Estimates only: a machine-learned model predicted what each named method would give, and no value below is a calculation or measurement. Some random noise has been added.

For a defect pair of vanadium on a lattice site and a single vacancy in diamond (C), ML-estimated HSE gives the binding energy (positive if they attract) (between neutral defects) as 7.9 eV.
The short answer is that the ML-estimated HSE binding energy (positive if they attract) (between neutral defects) for the fluorine-platinum pair (F<sub>P</sub>–Pt<sub>i</sub>) in ZB indium phosphide is 2.3 eV.
The ML-estimated HSE binding energy for neutral defects (isolated defects minus complex) for an interstitial W atom complexed with an interstitial vanadium atom in GaP (gallium phosphide) is 1.5 eV.
For the binding energy (positive if they attract) (between neutral defects) for a substitutional Ag impurity at the Si site next to Nb at an interstitial site in sinoite (Si2N2O), the ML-estimated HSE value is 9.0 eV.
The value we adopt for the ML-estimated HSE Eb (> 0 is attractive) for neutral defects of the Ta_Si–As_N center in β-Si₃N₄ is about 0.3 eV.
Method: ML-estimated HSE; property: complex binding energy for neutral pair from neutral constituents (positive means attraction); structure: the Nbᵢ–Ca_Ga complex in CuAu-I ordered In₀.₅Ga₀.₅As (chemically ordered alloy); value: 1.4 eV.
The predicted pairing energy (isolated defects minus complex) for neutral pair from neutral constituents for antimony incorporated on the zirconium sublattice adjacent to gallium incorporated on the silicon sublattice in tetragonal zirconium silicate (ZrSiO4) (I41/amd), using ML-estimated HSE, is 5.5 eV.
Applied to the Fe_i-Cr_Si associate in 3C-carborundum, ML-estimated HSE gives the pair binding energy (neutral defects, energy cost of separating the pair) as 2.79 eV.
Result for a pair made of substitutional Nb on the Sc site and Cu in an interstitial position (Nb_Sc–Cuᵢ) in cubic Sc₂O₃, ML-estimated HSE level, pairing energy (neutral pair from neutral constituents, positive means attraction): -0.6 eV.
For the Co interstitial adjacent to Ga replacing Zn (Coᵢ–Ga_Zn) in zinc telluride, the binding energy of the complex (neutral pair from neutral constituents, positive = bound) expected from ML-estimated HSE is 0.8 eV.
For an extra S atom on the monolayer directly beside one Au atom adsorbed on the sheet in ML WS2, ML-estimated HSE gives the binding energy (separated minus paired, all defects neutral) as 2.1 eV.
The ML-estimated HSE number for the binding energy Eb for neutral defects (positive means attraction) of a nearest-neighbor Mo_Ga–P_Ga pair in beta-Ga₂O₃ (C2/m) is -0.34 eV.
Applied to the vacancy-Ru pair (v_S–Ru_i) in zinc-blende ZnS (F-43m), ML-estimated HSE gives the complex binding energy (isolated defects minus complex) for neutral defects as 2.63 eV.
The value we adopt for the ML-estimated HSE Eb for neutral defects (positive = bound) of Cd on Si's site next to interstitial O in ZrSiO4 (I41/amd) is 1.4 eV.
Note that the ML-estimated HSE association energy (neutral defects, positive means attraction) for a manganese interstitial paired with a carbon-for-oxygen substitution (Mnᵢ–C_O) in tetragonal STO is 4.52 eV.
With exchange and correlation described by ML-estimated HSE, the binding energy of the complex (neutral pair from neutral constituents, positive if bound) for a vacancy–gold defect pair (Vac_Zn–Auᵢ) in InGaZnO₄ (P2/m, no. 10, alloy in an ordered configuration) is about 4.00 eV.
The ML-estimated HSE prediction for the binding energy (positive if they attract) (between neutral defects) of a Ta–N defect pair (Taᵢ–Nᵢ) in gallium(III) phosphide is 2.78 eV.
